Estimates, from a fitted model

For each compound: ML-estimated band gap [eV]; ML-estimated melting point [K]; ML-estimated shear modulus [GPa]; ML-estimated thermal conductivity [W m⁻¹ K⁻¹]
NiCd<sub>3</sub>Te<sub>4</sub>, 0.81, 1000, 14.3, 1.18
Ho2TiS5, 1.11, 1700, 45.8, 1.37
GaV(ReO4)2, 0.64, 1500, 99, 4.47
YBi2Cl0.5Br0.5O4, 2.42, 1400, 36.8, 1.56
Cr<sub>0.04</sub>In<sub>0.034</sub>Ga<sub>0.006</sub>Ge<sub>0.95</sub>Te, 0.65, 810, 20.0, 1.37
Pb<sub>0.58</sub>Sn<sub>0.42</sub>Se, 0.11, 1200, 26.5, 1.21
In<sub>2</sub>SiS<sub>4</sub>, 2.29, 1100, 16.8, 1.27
B<sub>4</sub>Si, 1.90, 1900, 134, 46.4
Sr<sub>8</sub>B<sub>5</sub>O<sub>15</sub>F, 5.99, 1800, 31.7, 1.76
MgCd<sub>4</sub>SnSb<sub>2</sub>Se<sub>10</sub>, 1.56, 990, 16.3, 0.487
Na<sub>2</sub>MgS<sub>0.1</sub>Se<sub>1.9</sub>O<sub>10</sub>H<sub>4</sub>, 5.32, 770, 25.6, 1.56
TlCdAsS3, 2.19, 780, 12.4, 0.58
Ba<sub>0.95</sub>Sr<sub>0.05</sub>Ga<sub>2</sub>GeSe<sub>6</sub>, 2.35, 1200, 18.9, 0.64
Ca<sub>2</sub>ZrGeO<sub>6</sub>, 4.77, 2200, 96, 4.27
Rb<sub>2</sub>TaV<sub>2</sub>S<sub>6</sub>, 0.63, 1500, 20.2, 1.10
CaSeO<sub>3</sub>, 4.94, 1200, 33.8, 2.17
AgHgAsSe<sub>3</sub>, 1.44, 710, 13.0, 0.345
Ge2HN3, 3.90, 1400, 75, 21.8
K<sub>2</sub>ZnSn<sub>5</sub>Te<sub>9</sub>, 0.81, 840, 10.8, 0.495
V<sub>6</sub>Ca<sub>11</sub>O<sub>26</sub>, 3.19, 1700, 38.3, 3.65
LaCd<sub>2</sub>NCl<sub>4</sub>, 3.58, 970, 17.2, 0.97
RbTi<sub>2</sub>LuO<sub>6</sub>, 3.32, 1800, 81, 2.15
Fe0.95Mg0.05In2O4, 2.18, 2000, 54, 6.9
RbTbZnIn2Te6, 1.42, 1100, 12.8, 0.57
Ga<sub>0.37</sub>Sb<sub>1.63</sub>Te<sub>0.15</sub>, 0.47, 760, 21.5, 1.18
Sn<sub>0.47</sub>Ge<sub>0.53</sub>Br<sub>4</sub>, 3.16, 350, 4.75, 0.61
As<sub>3</sub>OS<sub>2</sub>, 2.30, 630, 9.4, 1.38
CuGa<sub>0.73</sub>Sb<sub>0.27</sub>Te<sub>2</sub>, 0.86, 950, 21.0, 2.14
Ba<sub>0.6</sub>Mg<sub>0.4</sub>Cd<sub>2</sub>HgSe<sub>4</sub>, 1.61, 1200, 16.6, 0.494
Sb<sub>1.97</sub>Ni<sub>0.03</sub>S<sub>3</sub>, 1.65, 820, 16.0, 1.16
SrYC<sub>4</sub>N<sub>7</sub>, 4.21, 1200, 28.9, 3.24
TiCuS3, 0.69, 1200, 26.6, 1.44